Approximate values from a learned model for possibly hypothetical materials:

| formula | symmetry | case | method | defect formation energy [eV] |
|---|---|---|---|---|
| SnGe5Te7 | Cmc2_1, No. 36 | neutral point defect V(Ge), in the germanium-rich limit | ML-r²SCAN+rVV10 | 0.48 |
| ZrSnO4 (zirconium tin oxide) | Cmmm, No. 65 | neutral point defect V(O), in the oxygen-rich limit | ML-HSE06 | 4.71 |
| Mg2Rh | I4/mmm | neutral Rh vacancy, Rh-rich | ML-r²SCAN | 1.60 |
| ScInO3 (scandium indium oxide) | Cccm, No. 66 | neutral point defect V(Sc), in the scandium-rich limit | ML-r²SCAN | 13.80 |
| MnFe3Ge2 (manganese iron germanide) | P-3m1, No. 164 | neutral point defect V(Fe), in the iron-rich limit | ML-r²SCAN | -0.09 |
| Sr3Ag3Po2Se | P-3m1 | neutral Po vacancy, Po-rich | ML-r²SCAN | 2.86 |
| Zr3SiAg2 | P6_3/mmc, No. 194 | neutral point defect V(Ag), in the silver-rich limit | ML-r²SCAN | 1.04 |
| Na-Pd-In-Au compound NaPd3InAu | P3m1, No. 156 | neutral point defect V(Pd), in the palladium-rich limit | ML-r²SCAN | 0.72 |
| Pd2Cu2B | C2/c | neutral Cu vacancy, Cu-rich | ML-r²SCAN | 0.91 |
| Y2(SeO4)3 | P63/m | neutral O vacancy, O-rich | ML-r²SCAN | 1.63 |
| Ti9SiO20 | C2/m, No. 12 | neutral point defect V(O), in the oxygen-rich limit | ML-r²SCAN | 4.26 |
| GaTa2C3 (gallium tantalum carbide) | P6_3/mmc, No. 194 | neutral point defect V(C), in the carbon-rich limit | ML-r²SCAN | -0.38 |
| Hg8Zn3VSe12 (mercury zinc vanadium selenide) | P1, No. 1 | neutral point defect v(Se), in the selenium-rich limit | ML-r²SCAN | 1.51 |
| LaAsO3 | P21/c | neutral La vacancy, La-rich | ML-r²SCAN+U | 12.29 |
| Ni9GaGe2 | P4/mmm | neutral Ga vacancy, Ga-rich | ML-r²SCAN | 2.93 |
| MgAl3Ge3 | R-3 | neutral Ge vacancy, Ge-rich | ML-r²SCAN | 1.05 |
| CuNbO4 (copper niobium oxide) | Cmmm, No. 65 | neutral point defect V(O), in the oxygen-rich limit | ML-r²SCAN | 0.82 |
| Sn4O(PO4)2 | P-1, No. 2 | neutral point defect V(O), in the oxygen-rich limit | ML-r²SCAN | 4.13 |
| Mg5Ge2N6 | C2/m, No. 12 | neutral point defect V(N), in the nitrogen-rich limit | ML-r²SCAN | 2.19 |
| HfTa4C3 (hafnium tantalum carbide) | R-3m, No. 166 | neutral point defect V(C), in the carbon-rich limit | ML-r²SCAN | 2.44 |
| Ca3(TeO3)2Br2 | C2/m | neutral Br vacancy, Br-rich | ML-r²SCAN+rVV10 | 3.76 |
| Ti25Li5N29 (titanium lithium nitride) | P4/m, No. 83 | neutral point defect V(N), in the nitrogen-rich limit | ML-r²SCAN | 1.93 |
| Cu6Zn2Si | C2/m | neutral Cu vacancy, Cu-rich | ML-r²SCAN | 0.39 |
| SrY4Si3O13 | P6_3, No. 173 | neutral point defect V(O), in the oxygen-rich limit | ML-r²SCAN | 6.02 |